Estimated by a model fitted to DFT

When the Sc–Al complex ($\mathrm{Sc_{Si}}$–$\mathrm{Al_{Si}}$) in zircon (ZrSiO$_4$) is calculated with ML-estimated hybrid DFT (HSE06), the association energy for $\mathrm{Al_{Si}}$[0] + $\mathrm{Sc_{Si}}$[0] → ($\mathrm{Al_{Si}}$–$\mathrm{Sc_{Si}}$)[0] (energy cost of separating the pair) is 0.5 eV. We ran estimated hybrid DFT (HSE06) on the N–Au complex ($\mathrm{N_{i}}$–$\mathrm{Au_{Si}}$) in Si (remark: shallow levels aren't counted) and found that its (+/0) charge transition level above the VBM is 0.13 eV. When $\mathrm{Zr_{i}}$ diffusion in AlAs (q=+4) is calculated with estimated DFT (r2SCAN), the migration barrier is 2.13 eV. When the Cu–Sr complex ($\mathrm{Cu_{i}}$–$\mathrm{Sr_{B}}$) in h-BN (space group P6$_3$/mmc) is calculated with ML-hybrid DFT (HSE06), the association energy for $\mathrm{Sr_{B}}$[−] + $\mathrm{Cu_{i}}$[−] → ($\mathrm{Sr_{B}}$–$\mathrm{Cu_{i}}$)[2−] (energy cost of separating the pair) is 1.53 eV. When $\mathrm{Ru_{i}}$ diffusion in AlN (q=0) is calculated with estimated DFT (r2SCAN), the migration barrier is 1.65 eV. We ran surrogate hybrid DFT (HSE06) on the Fe–Si complex ($\mathrm{Fe_{i}}$–$\mathrm{Si_{Ga}}$) in GaN and found that its association energy for E$_F$ at the CBM (energy cost of separating the pair) is 0.06 eV. When the Li–Fe complex ($\mathrm{Li_{i}}$–$\mathrm{Fe_{i}}$) in monoclinic HfO$_2$ is calculated with ML-predicted hybrid DFT (HSE06), the association energy for neutral pair from neutral constituents (energy cost of separating the pair) is 0.42 eV. When Be on B's site next to P on As's site in cubic BAs (space group F-43m) is calculated with ML-hybrid DFT (HSE06), the association energy for $\mathrm{Be_{B}}$[−] + $\mathrm{P_{As}}$[0] → ($\mathrm{Be_{B}}$–$\mathrm{P_{As}}$)[−] (energy cost of separating the pair) is 0.25 eV. When $\mathrm{Pd_{i}}$ diffusion in ZnS (space group F$\bar{4}$3m) (zinc-blende, q=+1) is calculated with ML-predicted DFT (r2SCAN), the migration barrier is 0.36 eV. We ran ML-hybrid DFT (HSE06) on B on Ge's site next to Sb on Ge's site in rutile GeO2 (space group P42/mnm) and found that its association energy for $\mathrm{B_{Ge}}$[−] + $\mathrm{Sb_{Ge}}$[+] → ($\mathrm{B_{Ge}}$–$\mathrm{Sb_{Ge}}$)[0] (energy cost of separating the pair) is 0.63 eV. We ran estimated hybrid DFT (HSE06) on the Be–Be complex ($\mathrm{Be_{Al}}$–$\mathrm{Be_{Al}}$) in α-Al$_2$O$_3$ (space group R$\bar{3}$c) and found that its association energy for $\mathrm{Be_{Al}}$[0] + $\mathrm{Be_{Al}}$[0] → ($\mathrm{Be_{Al}}$–$\mathrm{Be_{Al}}$)[0] (energy cost of separating the pair) is 0.83 eV. We ran estimated hybrid DFT (HSE06) on F on As's site next to In on Ga's site in zinc-blende GaAs (space group F-43m) (remark: shallow levels aren't counted) and found that its (0/2−) charge transition level below the CBM is 0.06 eV. When the O–Cl complex ($\mathrm{O_{i}}$–$\mathrm{Cl_{O}}$) in bixbyite In$_2$O$_3$ (space group Ia$\bar{3}$) is calculated with estimated hybrid DFT (HSE06) (remark: shallow levels aren't counted), the (+/−) charge transition level above the VBM is 1.83 eV. When Ba on Zr's site next to N on O's site in monoclinic ZrO2 (space group P21/c) is calculated with estimated hybrid DFT (HSE06) (remark: shallow levels aren't counted), the (3+/2+) charge transition level above the VBM is 1.51 eV. We ran ML-estimated hybrid DFT (HSE06) on the vacancy–B complex ($\mathrm{V_{Si}}$–$\mathrm{B_{Si}}$) in alpha-quartz SiO$_2$ (space group P3$_2$21) (remark: shallow levels aren't counted) and found that its (+/0) charge transition level above the VBM is 0.7 eV. We ran estimated hybrid DFT (HSE06) on $\mathrm{Nb_{i}}$ diffusion in Y$_2$O$_3$ (space group Ia$\bar{3}$) (bixbyite, q=+5) and found that its migration barrier is 2.04 eV.